{"compound": "a-Sc0.7Ga0.3O0.91N0.39/GaN interface", "method": "ML-r²SCAN with hybrid band edges", "remark": "a learned potential made the glass; this method failed a lab check", "conduction-band offset ΔE_c (Sc0.7Ga0.3O0.91N0.39 minus GaN) [eV]": 1.07}
{"compound": "HoNbB3", "space_group": "P63/mmc", "system": "(11-20) surface", "method": "ML-DFT (r2SCAN)", "electron work function [eV]": 3.70}
{"compound": "Ir(001) on top of MgWO4(−111)", "method": "ML-r²SCAN+rVV10 with HSE06 band edges", "E_c − E_F at the interface [eV]": 1.35}
{"compound": "(1 0 0)-oriented cotunnite-type magnesium hydride surface", "system": "from the bulk band edges", "method": "ML-DFT (r2SCAN)", "valence band maximum below the vacuum level [eV]": 6.43}
{"compound": "Ba8Au5Ge", "space_group": "I-4", "system": "(103) surface", "method": "ML-DFT (r2SCAN)", "surface energy γ [J/m²]": 0.45}
{"compound": "(1 0 1)-oriented Bi2GaK surface", "space_group": "P4/nmm", "method": "ML-RPBE", "O adsorption energy (RPBE) [eV]": 0.20}
{"compound": "O32PbTi15", "space_group": "P-4m2", "method": "an ML model of an optimally tuned hybrid with spin-orbit coupling", "predicted band gap [eV]": 3.69}
{"compound": "Sr3Rh4Ge4", "space_group": "Immm", "method": "ML-DFT (r2SCAN)", "formation enthalpy [eV atom⁻¹]": -0.73}